Task: estimate the ML-DFT (r2SCAN) result for the dysprosium zinc telluride Dy2Zn2Te (space group P-31m).
Answer: Young's modulus 91 GPa